Rough figures, taken from calculations and perturbed at random.

Entry for interstitial antimony diffusion in wurtzite BeO (1- charge state): approximate r2SCAN migration barrier within the (0 0 1) plane = about 0.98 eV.
The approximate HSE06 result for the pair binding energy (isolated defects minus complex) for neutral defects of the scandium–beryllium complex (Sc_Ga–Be_i) in gallium nitride GaN is 0.31 eV.
For F migration by the interstitial mechanism in TiSi2 (Fddd, C54), we find the approximate r2SCAN upper bound to the energy barrier for migration in three dimensions to be about 0.48 eV.
[approximate r2SCAN+rVV10 with HSE06 band edges] The valence band offset Ev(film) − Ev(substrate) for TaON(100) (P2_1/c) on top of IrF3(01-12) (R-3c) is -0.79 eV.
As for O-doped Ta at 400 K, the free energy of solute segregation to grain boundaries with approximate r2SCAN comes out at about -1.3 eV.
